README: all listed values are machine-learned estimates of what the stated method would give and should not be cited as calculations or measurements. Some random noise has been added.

Density functional theory with ML-DFT-r2SCAN puts the work of separation (relaxed separated slabs minus the joined interface, per unit area, with the impurity on its preferred side) for a layer of Li(110) on a substrate of TaN-terminated ε-Fe2N-type Ta2N(-12-11) with 9.8 Si atoms per square nanometre sandwiched between them (remark: not checked against measurements) at 2.0 J/m^2.
The table lists the ML-DFT-r2SCAN relaxed separation work for rhenium diboride-type ReB2(10-10) coated with Ir(111), with Cl at 2/3 monolayer coverage at the boundary (remark: not checked against measurements) as about 0.0 J/m^2.
The ML-r²SCAN+rVV10 prediction for the work of separation after relaxation of TiAl(101) on Hf-terminated orthorhombic perovskite-type SrHfO3(010) with Al at an areal density of 10.0 nm^-2 between them (remark: this method failed a lab check: a work of adhesion's change between two substrates) is 1.2 J/m^2.
Turning to an interface holding N at a dose of 1.2e15 cm^-2 between Cu(001) and litharge-type SnO(001) (remark: this method failed a lab check: a work of adhesion's change between two substrates), the ML-r²SCAN+rVV10 work of separation amounts to 0.4 J/m^2.
The ML-DFT-r2SCAN segregation energy (minimum dopant energy over interface sites minus its energy within the semiconductor) for an extra Cr atom between lattice sites at the junction of Zr0.8Sc0.2O1.9 and Ge(100) (remark: an idealized interface; a learned potential made the glass) is -1.32 eV.
Modelling an aluminum–oxygen defect pair (Al_{Si}–O_{i}) in β-trisilicon tetranitride with ML-DFT-HSE06, one finds that the pair binding energy (neutral pair from neutral constituents, positive = bound) is 1.98 eV.
Density functional theory with ML-DFT-r2SCAN puts the relaxed film-substrate work of separation for an interface holding H at an areal density of 9.2 nm^-2 between Au(111) and monoclinic tungsten trioxide-type WO3(001) (remark: not checked against measurements) at 0.22 J/m^2.
For a system consisting of Co on Al's site next to Nb on Al's site in zinc-blende AlAs (F-43m), the ML-DFT-HSE06 pair binding energy (neutral pair from neutral constituents, energy cost of separating the pair) is 1.6 eV.
